{"formula": "Ni(111) on RuSi(110) (caesium chloride structure)", "xc": "ML-r2SCAN+rVV10", "remark": "this method failed a lab check", "work of separation [J/m²]": 4.22}
{"formula": "KNbO3/KNbO3 on SrTiO3(001)", "xc": "an ML model of a dielectric-dependent hybrid + SOC", "remark": "this method failed a lab check", "electron barrier from the first layer into the second [eV]": 0.01}